Pm-3m NbIr3(100) on Pm-3m NbRh3(100), fit 2
functional: ML-r2SCAN+rVV10
remark: this method failed a lab check
work of separation (WoS): 6.54 J/m^2